| crystal | space group | system | theory | remark | result |
|---|---|---|---|---|---|
| non-crystalline Al2O3-ZrO2-La2O3 (30.3 mol% Al2O3 and 21.2 mol% La2O3, balance ZrO2) | - | - | ML-r2SCAN with HSE06's shift | a learned potential made the glass; this method failed a lab check | predicted optical band gap (Tauc) 5.48 eV |
| Lu3Ga8Cu9RhAu2 | P6/mmm | (0001) surface | ML-r2SCAN meta-GGA | - | surface energy per unit area 1.31 J m⁻² |
| non-crystalline Ta2O5/La2O3-doped ZrO2 (9.5 mol% Ta2O5 and 2.2 mol% La2O3) | - | - | ML-r2SCAN meta-GGA | a learned potential made the glass | static dielectric constant ε_0 23.5 |
| Ba4Sr6La10O25 | Pmn21 | - | ML-r2SCAN meta-GGA | - | conduction-band effective mass 0.97 m0 |
| Co(10-10)/1L BiOCl | - | - | ML-r2SCAN+rVV10 | - | unrelaxed interfacial cleavage energy 0.54 J m⁻² |
| C23H45N3O3 | P1 | - | ML-r2SCAN+rVV10 | - | conduction-band effective mass 5.5 m0 |
| CaY | P3m1 | - | ML-r2SCAN meta-GGA | - | mean linear CTE at 300 K 13.6 ppm/K |
| CaRb(TeO4)2 | P-1 | - | ML-r2SCAN meta-GGA | - | shear modulus G 25.2 GPa |
| CuRe electrode on SiO2 | - | - | ML-r2SCAN meta-GGA | a learned potential made the glass; this method failed a lab check | metal gate effective work function 4.04 eV |
| C13H14I2 | Amm2 | - | ML-HSE06 hybrid DFT | - | predicted VBM–CBM gap 3.55 eV |
| (100)-oriented Hf2VFeBi2 surface | P2/m | - | ML-r2SCAN meta-GGA | - | surface energy per unit area 0.36 J m⁻² |
| Cr(110) on ReO3(110) (rhenium trioxide structure) | - | - | ML-r2SCAN+rVV10 | this method failed a lab check | ideal work of separation 3.03 J m⁻² |
| Fm-3m Pt(111) on R3m InSe(0001) | - | - | ML-r2SCAN+rVV10 with HSE06 band edges | this method failed a lab check | E_c − E_F at the interface 0.18 eV |
| Ca2NF | Fd-3m | Zn-for-Ca substitution (ZnCa) | ML-r2SCAN with HSE06 band edges | further charges may be stable | transition level ε(−/0) measured from the VBM 2.19 eV |
| CaScIO6 | P-1 | - | ML-r2SCAN meta-GGA | - | hole eff. mass 7.7 m0 |
| Nb3Al on amorphous ZrO2 | - | - | ML-r2SCAN meta-GGA | a learned potential made the glass | work of separation with slabs frozen at the interface geometry 2.69 J m⁻² |
| Hf27Zr26TaN54 | P-1 | - | ML-r2SCAN meta-GGA | - | intraband plasma frequency 4.10 eV |
| amorphous Sn0.8Lu0.2O1.9 on GaN | - | - | ML-r2SCAN with hybrid band edges | a learned potential made the glass; this method failed a lab check | conduction band discontinuity (Sn0.8Lu0.2O1.9 relative to GaN) -0.90 eV |
| MgZn4O5 | I-4 | (121) surface | ML-r2SCAN meta-GGA | - | ionisation energy 5.94 eV |
| Cu2CdGeSe4 | I-42m | Cu vacancy (VCu) | ML-HSE06 hybrid DFT | further charges may be stable | transition level ε(−/0) measured from the VBM 0.04 eV |
| amorphous Sn84Zr11Ge5 oxide | - | - | ML-r2SCAN+rVV10 | a learned potential made the glass | dens. 6.33 g/cc |
| MnCrZrO7 | P-3 | - | ML-r2SCAN meta-GGA | - | bulk elastic modulus 44.4 GPa |
| SrW6O13 | R-3 | - | ML-r2SCAN meta-GGA | - | ε_∞ 6.50 |
| B2O3 | P-3m1 | - | ML-r2SCAN meta-GGA | - | bulk elastic modulus 63 GPa |
| (110)-oriented ordered Mg0.5Cd0.5As2 surface | P222_1 | - | an ML model of the study of adsorption in HSE06 (starting from r2SCAN's structures) | - | CO adsorption energy (HSE06) -0.40 eV |
| (10-1)-oriented SiH4 surface | C2/c | - | ML-r2SCAN+rVV10 | - | ionisation energy 7.92 eV |
| Mn2AlFe2CuO8 | P-1 | - | ML-r2SCAN+U | - | conduction-band effective mass 2.74 m0 |
| Al6Cd2In3Ag3Se16 | P2_1 | - | ML-r2SCAN meta-GGA | - | ε_∞ 6.32 |
| Mg(0001) on TiO2(110) (brookite structure) | - | - | ML-r2SCAN+rVV10 | this method failed a lab check | ideal work of separation 1.43 J m⁻² |
| C | P6_3/mmc | isolated Mn impurity | ML-r2SCAN+rVV10 | - | E_sol relative to the pure solute element 5.04 eV |
| RbAlSe3 | P21/c | S on Se's site | ML-r2SCAN+rVV10 with HSE06 band edges | further charges may be stable | transition level ε(0/+) measured from the VBM 0.13 eV |
| (110)-oriented La7TiRe16Si16 surface | Imma | - | ML-r2SCAN meta-GGA | - | surface energy per unit area 1.78 J m⁻² |